However they are worded, all statements below give machine-learned estimates of the named method's results, not calculations or measurements. Some random noise has been added.

In this work, the pair dissociation energy (energy needed to split the neutral pair into isolated neutral defects) for the H_i defect in the first coordination shell of a single Pd interstitial in SiGe at the ML-estimated HSE06 level is about 1.4 eV.
Going by ML-estimated HSE06, the trap binding energy (last interstitial only, all species neutral, positive if trapped) for the vacancy-centred Te4V cluster in silicon after capturing the Zr interstitial should be about 0.6 eV.
Next is the 1NN complex of one Bi atom in place of a host Si atom with substitutional Na on the Si site in Si (Fd-3m), where ML-estimated HSE06 puts the binding energy (neutral pair relative to its separate neutral parts, positive if bound) at 2.03 eV.
When the NbIr (relaxed from COD 2310164)/Si(110) interface with an extra Zr atom between lattice sites (remark: an idealized interface) is treated with ML-estimated r2SCAN, the solute segregation energy (energy with the dopant at its preferred interface site less that with it in the semiconductor) is -3.10 eV.
Question: For the Cl_i defect immediately neighbouring a single Ca atom replacing Ge in Ge, what is the binding energy (energy released when two neutral defects form a neutral pair) in ML-estimated HSE06? Answer: 1.77 eV.
Q: What is the ML-estimated HSE06 neutral binding energy (referenced to the two isolated neutral defects, positive if pairing is favoured) for the 1NN complex of substitutional Cr on the Zn site with a single Mn atom replacing Zn in wurtzite ZnO? A: 0.06 eV.
Going by ML-estimated HSE06, the pairing energy (isolated neutral defects minus neutral pair, positive if bound) for the first-neighbour pair formed by an interstitial W atom and Na occupying one Ge site in SiGe should be 2.4 eV.
If you need the binding energy (energy released when two neutral defects form a neutral pair) for an interstitial Sc atom directly beside Nb at an interstitial site in zinc-blende ZnTe, ML-estimated HSE06 gives 0.7 eV.
The ML-estimated r2SCAN prediction for the work of separation (relaxed separated slabs minus the joined interface, per unit area, with the impurity on its preferred side) of Ag(111) deposited over 1 ML of Ti on Mo-ended CuAl2-type Mo2B(001) (remark: not checked against measurements) is about 2.7 J/m2.
If you need the relaxed work of separation (impurity left on the energetically preferred surface) for the Sn(100)/Ti-ended Mn5Si3-type Ti5Si3(0001) boundary decorated with Cl at 13.9 atoms per nm² (remark: not checked against measurements), ML-estimated r2SCAN gives 0.1 J/m2.
For the interstitial trapping energy for an extra Al atom between lattice sites attached to a single As2V defect in Si (Fd-3m) (remark: all defects neutral), the ML-estimated HSE06 value is 5.7 eV.
The entry for a pair of adjacent defects in SiGe (F-43m) comprising an interstitial Sc atom and O occupying one Si site records the ML-estimated HSE06 pair binding energy (neutral charge states, negative if unbound) as 2.6 eV.
The interstitial binding energy (relative to the existing neutral cluster and a distant neutral interstitial, positive if bound) obtained with ML-estimated HSE06 for an interstitial Ag atom trapped by the dopant-decorated vacancy As4V in silicon is about 2.9 eV.
